| formula | symmetry | theory | reflectance at 450 nm [%] |
|---|---|---|---|
| hexagonal BaAg3Mg8 | P63/mcm, No. 193 | ML-DFT-r2SCAN | 72.8 |